Approximate values: calculated results with some random noise added.

At the approximate DFT (r2SCAN) level, the segregation energy (from the interior of Ge) for the Ge/Si(110) heterojunction with Sb on an interfacial Ge or Si site (1.59·10¹⁴ at./cm²) is about 0.05 eV.
According to approximate HSE06 + SOC, the hole barrier from the first layer into the second for the InGaSb (81.25% In)–InAsSb (56.25% Sb) heterointerface on InAs0.4375Sb0.5625(001) (remark: a layer has next to no gap) equals about 0.09 eV.
Based on approximate hybrid DFT (HSE06), the binding energy (positive if they attract) (Fermi level at the conduction band's bottom) for a pair made of antimony incorporated on the tin sublattice and gallium incorporated on the tin sublattice (SbSn–GaSn) in tetragonal rutile SnO2 is estimated at about 0.37 eV.
[approximate DFT (r2SCAN)] The solute-vacancy binding energy (positive if they attract) for diffusion of niobium-site tantalum via niobium vacancies in bcc Nb (Im-3m, #229) is about 0.0 eV.
Note on a pair made of magnesium incorporated on the silicon sublattice and arsenic incorporated on the silicon sublattice (MgSi–AsSi) in alpha-quartz SiO2: metastable transition level below conduction band (-1/-2) with approximate hybrid DFT (HSE06) is about 0.81 eV.
For a system consisting of N on O's site next to Si on Hf's site in HfSiO4 (I41/amd) (remark: N_O–Si_Hf(+5) may not be converged; N_O–Si_Hf(+4) may not be converged), the approximate DFT (r2SCAN) transition level above valence band (+5/+4) is about -0.2 eV.
For a pair made of lanthanum incorporated on the aluminum sublattice and chlorine incorporated on the oxygen sublattice (LaAl–ClO) in sapphire (Al2O3) (remark: Cl_O–La_Al(-1) has rearranged away from the named sites; the host may rearrange around Cl_O–La_Al(-1); the host may rearrange around Cl_O(-1)), we find the approximate DFT (r2SCAN) binding energy (positive if they attract) (Cl_O(-1) + La_Al(0) → Cl_O–La_Al(-1)) to be 1.00 eV.
Approximate r2SCAN+rVV10 with HSE06 band edges | monolayer ZrS2 stacked on monolayer PtSe2 | electron barrier from the lower sheet into the upper | -0.7 eV
In the case of Au_i migration in zinc-blende AlAs (F-43m, #216, 1+ charge state), the migration barrier (in all three dimensions) from approximate DFT (r2SCAN) is about 0.12 eV.
The table lists the approximate HSE06 + SOC electron barrier from the first layer into the second for the HgCdSe (37.5% Hg)–AlGaSb (6.25% Al) heterointerface on GaSb(110) (remark: this method failed a lab check: barrier for electrons) as about 1.03 eV.
Applied to the Si-on-Al or Si-on-Ga substitutional defect at the interface of AlAs on (001) GaAs (1.56·10¹⁴ at./cm²), approximate DFT (r2SCAN) gives the energy relative to the main interface site (in place of Ga, in the second atomic layer of GaAs) as about 0.06 eV.
